{"formula": "CaTb2Te4", "sg": "Fdd2", "xc": "ML-HSE06", "ε_inf": 7.6}
{"formula": "O4Sr2Zr", "sg": "Pbam", "xc": "ML-r2SCAN", "ε_inf": 3.8}
{"formula": "BaLa2Cu2ZnSb4", "sg": "I-42d", "xc": "ML-r2SCAN", "ε_∞ (r2SCAN)": 19}
{"formula": "KLuCr2O8", "sg": "P-3m1", "xc": "ML-r2SCAN", "ε_inf": 3.1}
{"formula": "AlBa2S5Y", "sg": "P-1", "xc": "ML-HSE06", "ε_inf": 4.6}
{"formula": "O3Te", "sg": "P-1", "xc": "ML-HSE06", "ε_inf": 3.8}
{"formula": "In5LiTe8", "sg": "R3m", "xc": "ML-r2SCAN", "ε_inf": 10}
{"formula": "BCa2NbO6", "sg": "P2_1/c", "xc": "ML-r2SCAN", "ε_inf": 4.2}
{"formula": "AlFO5Si2", "sg": "P-1", "xc": "ML-HSE06", "ε_inf": 2.3}
{"formula": "As2O5", "sg": "C2/m", "xc": "ML-r2SCAN", "ε_∞ (r2SCAN)": 3.4}
{"formula": "SrBaB2O5", "sg": "C2/c", "xc": "ML-r2SCANh", "ε_inf": 2.8}
{"formula": "S3SeSr", "sg": "Pnma", "xc": "ML-HSE06", "ε_inf": 5.7}
{"formula": "RbSe2Sm", "sg": "R-3m", "xc": "ML-r2SCAN and r2SCAN+rVV10", "ε_inf": 5.1}
{"formula": "Ni5O32Sc7V9", "sg": "R32", "xc": "ML-HSE06", "ε_inf": 5.3}
{"formula": "BeHCl", "sg": "P21/c", "xc": "ML-r2SCAN", "ε_inf": 2.8}
{"formula": "Ba6YCo2RhO12", "sg": "I-42d", "xc": "ML-r2SCAN+U and HSE06", "ε_inf": 4.4}
{"formula": "S7Se7Sn4Sr6", "sg": "Cmc2_1", "xc": "ML-r2SCAN", "ε_∞ (r2SCAN)": 5.7}
{"formula": "Al2CoSe4", "sg": "I-4", "xc": "ML-r2SCAN and PBEsol+U", "ε_inf": 6.7}
{"formula": "Ag3S4Sb", "sg": "I-42m", "xc": "ML-HSE06", "ε_inf": 6.9}
{"formula": "CsNa2P11", "sg": "P2_1", "xc": "ML-r2SCAN", "ε_∞ (r2SCAN)": 5.4}
{"formula": "Cu2O6WZn", "sg": "Fm-3m", "xc": "ML-HSE06", "ε_inf": 5.3}
{"formula": "Be3Se2Te", "sg": "P3_1", "xc": "ML-r2SCAN", "ε_∞ (r2SCAN)": 6.1}
{"formula": "boron subarsenide (AsB6)", "xc": "ML-r2SCAN", "ε_inf": 7.3}
{"formula": "Br4SeTl6", "sg": "P4/mnc", "xc": "ML-r2SCAN and r2SCAN+rVV10", "ε_inf": 6.6}